This document contains no calculations or measurements, only machine-learned estimates of what each named method would give. Some random noise has been added.

The table lists the ML-r2SCAN interface segregation energy (lowest-energy interface site minus semiconductor bulk site) for a single Zn atom replacing Si at the buried interface of CaGe-covered SiGe(001) (remark: an idealized interface) as -1.1 eV.
The entry for a single Se atom replacing O as a nearest neighbour of Bi substituting for Hf in HfZrO4 (Pc) (remark: all defects neutral) records the ML-HSE06 defect-defect binding energy as 0.1 eV.
The work of separation (relaxed, with the impurity staying on whichever surface gives the lower energy) that ML-r2SCAN+rVV10 assigns to MoB2(10-14) (rhombohedral MoB2 structure) covered first with 1.3e15 S atoms per square centimetre and then with Cu(111) (remark: this method has passed no lab check, and failed one on pairs that react) is 1.0 J/m2.
Q: What is the ML-HSE06 binding energy (drop in energy from two distant neutral defects to one neutral pair) for the nearest-neighbour pair of interstitial B and the Zn_i defect in bulk 2H-WS2? A: about 0.9 eV.
The binding energy (neutral pair relative to its separate neutral parts, positive if bound) for a complex of Au at a site normally held by Ge and interstitial Mo at nearest-neighbour separation in Ge (Fd-3m), according to ML-HSE06, is 1.0 eV.
